{"formula": "Cs5Na5Te2S3", "sg": "P3", "xc": "ML-r2SCAN meta-GGA", "mean electron effective mass [electron masses]": 0.3}
{"formula": "(110)-oriented IrAlSi surface", "sg": "I4mm", "xc": "ML-r2SCAN meta-GGA", "work function [eV]": 4.5}
{"formula": "Rb2CaZnAs2", "sg": "P-4m2", "xc": "ML-r²SCAN+rVV10", "formation energy [eV per atom]": -0.8}
{"formula": "K2BiAlF6", "sg": "Fm-3m", "case": "(111) surface", "xc": "ML-r2SCAN meta-GGA", "surface energy [J/m²]": 0.2}
{"formula": "TiSi2(010) [Cmcm] on a MnF2(100) substrate", "xc": "ML-r²SCAN+rVV10 with HSE06 band edges", "remark": "this method failed a lab check", "electron barrier [eV]": 2.2}
{"formula": "tricadmium silicate (Cd3SiO5)", "sg": "P4/nmm", "case": "Al_{Si}, in the growth environment that most promotes this defect", "xc": "ML-r²SCAN with HSE06 band edges", "remark": "further charges may be stable", "formation energy with Fermi level in mid gap [eV]": 1.4}
{"formula": "Zr3TeCl7", "sg": "P3m1", "xc": "ML-r²SCAN+rVV10", "hole mass [m_e]": 8}
{"formula": "YIn3N4", "sg": "Pmn21", "case": "(021) surface", "xc": "ML-r2SCAN meta-GGA", "surface energy [J/m²]": 1.4}
{"formula": "TaZn2P3", "sg": "Cmc21", "case": "P_{i} migration, path: the easiest", "xc": "ML-HSE06 on a learned potential's paths", "migration barrier [eV]": 0.7}
{"formula": "Zn5Be4Fe3Si6O24", "sg": "P1", "xc": "ML-r²SCAN+U", "mean electron effective mass [electron masses]": 0.5}
{"formula": "Pu2Hf2N3", "sg": "C2/m", "xc": "ML-r2SCAN meta-GGA", "shear modulus [GPa]": 98}
{"formula": "(11-20)-oriented Mg2W3O8 surface", "sg": "P63mc", "xc": "ML-r²SCAN+U", "ionization potential [eV]": 5.4}